Estimates from a network trained on simulations for possibly hypothetical materials.

[ML-r2SCAN+U+rVV10] Fr7Mn2I11 (space group P1): E_f = -1.43 eV atom⁻¹